Calculated results with some random noise added

approximate HSE gives the Ti–vacancy complex (Ti(Hf)–V(Hf)) in polar orthorhombic hafnium dioxide [Pca21] (remark: Ti_Hf–v_Hf(-4) may not be converged; Ti_Hf–v_Hf can rearrange into a lower defect) a transition level below conduction band (-2/-4) of 4.47 eV.